Surrogate-model predictions

[estimated r²SCAN] rhombohedral yttrium oxyfluoride, tellurium interstitial migration, charge state -2: migration barrier = 1.63 eV
[ML-predicted r²SCAN] titanium nitride, V_N-mediated Ta_N diffusion: migration barrier = 3.8 eV